Q: What does ML-r2SCAN meta-GGA give for TaNbGe(001) surface (Pnma)?
A: The work function Φ is 4.32 eV.

Task: estimate the ML-r2SCAN meta-GGA result for the InAlP2(110)–TiCu interface.
Answer: interfacial energy per unit area (γ_int) -0.44 J m⁻²

Task: estimate the ML-r2SCAN meta-GGA result for Lu8O11 (P1).
Answer: ΔH_f -3.71 eV/atom

Task: estimate the ML model of a learned potential result for amorphous Si0.92Ta0.08O1.085N0.637.
Answer: density ρ 3.12 g/cm³

Q: What does ML-DFT (PBEsol) give for YBi3O6(111) surface (Ia-3)?
A: The ionisation energy is 4.92 eV.

Task: estimate the ML-r2SCAN+rVV10 with HSE06 band edges result for Cmcm ZrSi2(021) on Pmc21 AlGaN2(110) [wurtzite (10-10)], fit 2 (remark: this method failed a lab check).
Answer: barrier height Φ_Bn 1.58 eV

Q: What does ML-r2SCAN meta-GGA give for YCoRuGe2 (I-4m2)?
A: The plasma frequency ω_p is 4.00 eV.

Task: estimate the ML-r2SCAN meta-GGA result for a neutral Se vacancy defect in RbNaCoMnSe3 (C2/c) (in the selenium-rich limit).
Answer: energy of formation 3.30 eV

Task: estimate the ML-r2SCAN meta-GGA result for the (130) surface of CaGeO3 (Cmcm).
Answer: ionisation energy 4.94 eV

Task: estimate the ML-HSE06 hybrid DFT result for Th4OsN6 (R-3c).
Answer: optical dielectric constant 9.4

Task: estimate the ML-r2SCAN meta-GGA result for a solid solution of zirconium in silver at a temperature of 900 K.
Answer: GB segregation free energy -0.12 eV

Task: estimate the ML-HSE06 hybrid DFT result for Ba3TeIrO6 (R-3c).
Answer: optical dielectric constant 4.57